Estimates, from a fitted model

For each compound: ML-estimated band gap [eV]; ML-estimated Debye temperature [K]; ML-estimated linear thermal expansion coefficient [ppm/K]; ML-estimated Young's modulus [gigapascals]
Te0.25W0.75O2, 1.5 285 8 100
K3Tb1.9La0.1Cl8, 4.7 200 30 26
Y2Si4Se3O8, 3.9 343 7.1 74
Ba3BiO3F3, 3.5 243 17 69
Ba2AlOsO6, 1.3 448 9 210
Ag3Au2F9, 2.4 183 20 35
IrCu0.99Fe0.01O4, 0.36 378 6.7 160
Nd(HS)3, 3.2 282 17 47
Al0.51Ga0.49P, 2.4 472 4.4 130
CsScW2O6, 1.1 370 9 180
Cs0.1Rb0.9HoS2, 3.9 264 15 71
orthorhombic Sn0.36Ge0.64Se (No. 62), 1.0 202 14 43
Ag2SiS3, 2.8 221 10 43
YBr5O14, 4.8 254 34 38
Ag0.5Cu1.5HgSiSe4, 1.2 207 8 58
NaPPbSe4 (P212121), 2.0 160 21 27
CsLi2SeS6, 2.4 211 28 25
Na2In2Se3O, 2.4 200 17 40
CuCONI0.005Cl0.005, 4.0 212 23 20
Lu0.2Dy0.8VO4, 3.7 413 4.6 140
Bi0.98Eu0.02OBr, 2.7 164 22 55
NaAl2AsO5, 5.0 485 13 100
Rb3CrC6O6, 2.8 272 20 37
CdFeO2, 1.8 371 11 130